Estimates for ideal, clean interfaces

Task: estimate the surrogate r²SCAN+rVV10 result for R-3m TlBiTe2(0001) on P-31m PbSb2O6(11-20).
Answer: work of separation 0.39 J/m²

Q: What does surrogate r²SCAN+rVV10 give for Cu(111) (Fm-3m)/Bi(01-15) (R-3m)?
A: The work of separation is 1.49 J/m².